Predictions of a model fitted to DFT for real and hypothetical materials (not first-principles results):

ML-r2SCAN+D3 run on amorphous Ge14Si5Te81 (remark: a learned potential made the glass) finished: E_form = 0.08 eV per atom
ML-r2SCAN+rVV10 run on Ga(010)–B-terminated ReB2(0001) interface (remark: this method failed a lab check) finished: work of interfacial separation per unit area = 1.58 J/m^2